Values estimated by a neural network (not simulated directly)

When Ba2Al4In7Ni5 (P-4m2) is calculated with ML-DFT (r2SCAN), the modulus of elasticity in shear is 36.0 GPa.

When a TiN (001) coating on B-terminated AlB2 (10−14) is calculated with ML-r²SCAN+rVV10 (remark: this method failed a lab check), the work of interfacial separation per unit area is 1.66 J m⁻².

When a neutral O vacancy in YBi3O6 (C2/c) (O-rich) is calculated with ML-DFT (r2SCAN), the ΔE_f is 3.42 eV.

We ran ML-HSE06+SOC on the Al0.9375Ga0.0625As0.8125P0.1875/AlP0.5As0.5 heterojunction (substrate: InAs(001)) (remark: this method failed a lab check) and found that its CBO (AlAs0.5P0.5 relative to Al0.9375Ga0.0625As0.8125P0.1875) is -0.09 eV.

We ran ML-r²SCAN+U on a neutral vacancy on the O sublattice in CrSmGeO5 (Pbam) (O-rich) and found that its ΔE_f is 4.85 eV.

We ran ML-r²SCAN+rVV10 on SnO2-ZnO-ZrO2 glass (molar ratio 52:35:13) (remark: a learned potential made the glass) and found that its ΔE_f is -1.98 eV atom⁻¹.

We ran ML-r²SCAN+U on CrGaFe2O6 (Pna21) and found that its m_e* is 11.3 m_e.

When the GaSb/Al0.875In0.125Sb heterojunction (substrate: GaSb(001)) is calculated with ML-HSE06+SOC (remark: this method failed a lab check), the CBO (In0.125Al0.875Sb relative to GaSb) is 0.42 eV.

We ran ML-r²SCAN+rVV10 on rhombohedral BaTiF6 (11-20) with a tetragonal Ca4Sb2O (001) overlayer (remark: this method failed a lab check) and found that its interface separation energy is 0.49 J m⁻².

We ran ML-HSE06+SOC on CdS0.4375Se0.5625/GaAs0.5Sb0.5 on InP(001) (remark: this method failed a lab check) and found that its VBO (CdS0.4375Se0.5625 relative to GaAs0.5Sb0.5) is -1.36 eV.

When the O-terminated diamond (110)–Cu2As interface is calculated with ML-r²SCAN with HSE06 band edges (remark: this method failed a lab check), the E_c − E_F at the interface is 3.47 eV.

When GeO2-Na2O-P2O5 glass (molar ratio 75.8:13:11.2) is calculated with ML-r²SCAN with HSE06's shift (remark: a learned potential made the glass; this method failed a lab check), the estimated Tauc optical gap is 4.73 eV.